Estimates from a network trained on simulations for materials that may not exist (not calculations):

At the ML-r²SCAN and r²SCAN+rVV10 level, triclinic Tl₁₂La₄Br₂₁O₃ (P1̄, No. 2) shows an ε(0) of 15.7.
At the ML-DFT (r2SCAN) level, orthorhombic ordered Hg₀.₅Zn₀.₅S (Pmc2₁, No. 26) shows an ε(0) of 13.4.
According to ML-DFT (r2SCAN), tetragonal Nb-Rh-Bi compound Nb₄Rh₅Bi₅ (I4̄, No. 82) has an ε(0) of 31.4.
At the ML-r²SCAN+rVV10 and HSE06 level, monoclinic Ni₂K₉Ge₄Cl₂₄ (P2₁/m, No. 11) shows an ε(0) of 7.5.
According to ML-r²SCAN and r²SCAN+rVV10, triclinic Ge₁₀H₁₆CdN₂O₄S₄ (P1̄, No. 2) has an ε(0) of 7.2.
At the ML-DFT (r2SCAN) level, monoclinic Ca₂As₂O₇ (C2, No. 5) shows an ε(0) of 9.2.
According to ML-DFT (r2SCAN), monoclinic H₂₉C₃₁N₂O₄ (P2₁, No. 4) has an ε(0) of 3.95.
At the ML-r²SCAN+U and HSE06 level, perovskite CrYO₃ shows an ε(0) of 15.7.
According to ML-DFT (r2SCAN), monoclinic ZnAg₂SiSe₃S (Cm, No. 8) has an ε(0) of 9.7.
At the ML-r²SCAN+U and HSE06 level, Sr2CoF6 (P21/c) shows an ε(0) of 7.0.
At the ML-DFT (r2SCAN) level, BaCa2Al2N4 (Cm) shows an ε(0) of 17.1.
According to ML-DFT (r2SCAN), monoclinic C₈H₁₆Au₂N₈Ni (C2/m, No. 12) has an ε(0) of 4.55.
According to ML-DFT (r2SCAN), tetragonal magnesium zirconium indium oxide Mg₈Zr₃In₆O₂₃ (P4, No. 75) has an ε(0) of 12.5.
According to ML-DFT (r2SCAN), monoclinic Mg(SeH)₂·H₂Se (Cc, No. 9) has an ε(0) of 5.40.
At the ML-DFT (r2SCAN) level, triclinic BiK₂IO₆ (P1̄, No. 2) shows an ε(0) of 21.7.
At the ML-DFT (r2SCAN) level, triclinic PtCa₃Si₂O₉ (P1̄, No. 2) shows an ε(0) of 9.4.
According to ML-DFT (r2SCAN), monoclinic Er₄Sn₆Cu₃Ir₈Zr₇Sc₃Li₄ (Cm, No. 8) has an ε(0) of 29.6.
According to ML-DFT (r2SCAN), monoclinic hafnium titanium lead oxide Hf₉Ti₂Pb₅O₃₂ (P2, No. 3) has an ε(0) of 27.0.
At the ML-r²SCAN and r²SCAN+rVV10 level, monoclinic In₅Te₂AsS₇ (Cc, No. 9) shows an ε(0) of 17.9.
According to ML-r²SCAN and r²SCAN+rVV10, monoclinic W₂MoCa₈Sr₄Br₆N₁₂ (P2₁/m, No. 11) has an ε(0) of 11.1.
At the ML-r²SCAN, with HSE06's ε∞ level, triclinic ordered BeZn₁.₅Cd₁.₅Te₄ (P1, No. 1) shows an ε(0) of 9.8.
According to ML-hybrid DFT (HSE06), orthorhombic cesium chromium oxide Cs₂CrO₄ (Cmc2₁, No. 36) has an ε(0) of 6.8.
According to ML-DFT (r2SCAN), Pd2Sc2O7 (Fd-3m) has an ε(0) of 18.9.
At the ML-r²SCAN+U level, tetragonal RuOCl₄ (I4, No. 79) shows an ε(0) of 6.8.